According to ML-r2SCAN+rVV10, Rb2AgAlAs2 [Ibam] has a mh* of 0.6 m₀.
At the ML-r2SCAN+rVV10 level, the rhombohedral B13C2(0001)/fcc Cu(100) interface (remark: this method failed a lab check) shows an ideal work of separation of 3.6 J m-2.
According to ML-HSE06 with spin–orbit coupling, GaAs0.875P0.125/In0.25Al0.6875Ga0.0625As on GaAs(001) (remark: this method failed a lab check) has a band offset CBM(second layer) − CBM(first layer) of 0.1 eV.
According to ML-r2SCAN+rVV10, P63/mmc Ti3Al(0001) on Fm-3m AcH2(110) (remark: this method failed a lab check) has an ideal work of separation of 1.9 J m-2.
At the ML-RPBE level, the (010) surface of orthorhombic SrCu2Ga5 [Immm] shows an adsorption energy of CH3 calculated with the RPBE functional of 0.8 eV.
According to ML-r2SCAN+rVV10 with HSE06 band edges, cubic BaF2(111)/rhombohedral La4Ti3O12(10-14) has a band offset VBM(film) − VBM(substrate) of -3.0 eV.
At the ML model of the study of a defect (r2SCAN+rVV10, against HSE06's band edges) level, Mg on In's site in AgHg2InS4 [Cm] (remark: further charges may be stable) shows a defect formation energy at mid-gap under the most favorable growth conditions of 0.5 eV.
According to ML-r2SCAN, orthorhombic Ac3NiSn5 [Cmcm] has an enthalpy of formation of -0.7 eV per atom.
At the ML-r2SCAN+rVV10 level, CoAl(110) on KBr(001) (rock salt structure) (remark: this method failed a lab check) shows an ideal work of separation of 0.3 J m-2.
At the ML-r2SCAN level, TbLi3S3 [R-3] shows a static εr of 11.
According to ML-r2SCAN, orthorhombic NiRhCuGe [Pmm2] has a plasma energy of 4.9 eV.
At the ML-r2SCAN+rVV10 level, monoclinic Co2PtSe6 [C2/m] shows a predicted energy gap of 0.0 eV.
At the ML-r2SCAN level, rhombohedral SiMo2Rh9 [R-3m] shows a plasma energy of 4.3 eV.
At the ML-r2SCAN+rVV10 level, a-Sn0.56Y0.44O0.746N0.689 (remark: a learned potential made the glass) shows a mass density (ρ) of 6.0 g/cm³.
According to ML-r2SCAN+rVV10, a film of Os(0001) on ReB2(10−10) (remark: this method failed a lab check) has an ideal work of separation of 5.4 J m-2.
At the ML-HSE06 level, a S vacancy defect (Vac(S)) in orthorhombic Cs5Ta2S4Cl9 [Immm] (remark: further charges may be stable) shows an E(−/0) - E_VBM of 2.5 eV.
According to ML-r2SCAN, the (110) surface of orthorhombic TiCu2 [Cmcm] has an E_vac − EF of 4.1 eV.
At the ML-r2SCAN+rVV10 level, a-As19Sb26Ga6Si49 (remark: a learned potential made the glass) shows a Young's modulus of 61 GPa.
According to ML-r2SCAN, GaP(100) covered by Ag3In has an interfacial energy of 0.8 J m-2.
At the ML-r2SCAN+rVV10 level, monoclinic RbAlS2 [C2/c] shows an enthalpy of formation of -1.5 eV per atom.
At the ML-RPBE level, the (0001) surface of Sc2H4S [R-3m] shows an adsorption energy of CO calculated with the RPBE functional of -0.2 eV.
At the ML-r2SCAN+rVV10 level, monolayer PtSe2 on Ni(100) shows an unrelaxed work of separation W_sep of 1.8 J m-2.
At the ML-r2SCAN level, monoclinic NiPt3Mg3As [Pm] shows a bulk modulus B0 of 125 GPa.
According to ML-r2SCAN, an isolated Mo solute atom in beta-W has a solution energy E_sol (elemental solute reference) of 0.0 eV.
According to ML-r2SCAN, FeNi2Au6 [P-3] has an enthalpy of formation of 0.1 eV per atom.
According to ML-r2SCAN, orthorhombic ZnVOs6B16 [Amm2] has a predicted energy gap of 0.0 eV.
According to ML-r2SCAN+rVV10, trigonal ThSiAg4Te5Se6 [P-3m1] has an enthalpy of formation of -0.4 eV per atom.
According to ML-r2SCAN, orthorhombic La12Co5In [Immm] has a plasma energy of 1.8 eV.
At the ML-r2SCAN with HSE06's shift level, amorphous La75Ta12Zr10Y3 oxide (remark: a learned potential made the glass; this method failed a lab check) shows a predicted band gap energy by the Tauc method of 5.0 eV.
At the ML-r2SCAN level, the (001) surface of monoclinic GeNb2C6 [P21/c] shows a surface formation energy of 0.8 J m-2.
At the ML-r2SCAN level, hexagonal BaRu4Ga6 [P-6m2] shows a plasma energy of 3.2 eV.
At the ML-r2SCAN level, the (211) surface of cubic Co3Si [Pm-3n] shows an E_vac − EF of 4.6 eV.